{"compound": "BaSr2Si3O9", "space_group": "P-3m1", "system": "at 300 K", "method": "ML-r2SCAN meta-GGA", "percentage contribution of four-phonon processes to the scattering of heat-carrying phonons": 9.2}
{"compound": "hexagonal Al2GaAuTa4", "space_group": "P-6m2", "method": "ML-r2SCAN meta-GGA", "interband imaginary permittivity ε″ at 5 eV": 9.9}